Output of a DFT surrogate for possibly hypothetical materials (not first-principles results).

Eu2P2O7 (space group Fd-3m) / ML-r2SCAN+U / Curie Weiss temperature: 20 K
Cu2Si2NiTe7Au2 (space group P21/c) / ML-DFT-r2SCAN / vibrational free energy (600 K): -209 meV/atom
BeNi2Ag5Pb2 (space group Pmmn) / ML-DFT-r2SCAN / mean sound speed: 1.76 km/s
Y2GaSi (space group Amm2) / ML-DFT-r2SCAN / reflectance (450 nm): 44.0 %
CaLaBi (space group P6/mmm) / ML-r2SCAN+rVV10 / volume: 32.5 Å³ per atom
Sr2Rh2Al3 (space group C2/m) / ML-DFT-r2SCAN / Debye temperature: 317 K
Hf2ZrAs2 (space group P4/mbm) / ML-DFT-r2SCAN / cohesive energy with spin-orbit coupling: 5.66 eV/atom
FeSnAs (space group P213) / ML-r2SCAN+rVV10 / volume: 18.3 Å³ per atom
Zr3InFe2Se9 (space group C2/m) / ML-DFT-r2SCAN / states at Fermi level with spin-orbit coupling: 0.249 per eV per atom
Na6CaO4 (space group P63mc), (10-10) surface / ML-r2SCAN+U / predicted gap at face: 1.60 eV
MoNiNb (space group Pnma) / ML-DFT-r2SCAN / resistivity times mean free path along best axis: 10.0 ×10⁻¹⁶ Ω m²
film of Cu3Au(111) on W2C(111) / ML-r2SCAN+rVV10 (remark: this method failed a lab check) / work of adhesion (at most twice the metal's surface energy): 3.10 J/m²